Learned estimates of DFT results for possibly hypothetical materials:

KLiHgSe$_2$ (I$\bar{4}$m2) by ML-hybrid DFT (HSE06) => predicted lowest direct energy gap with spin–orbit effects 1.35 eV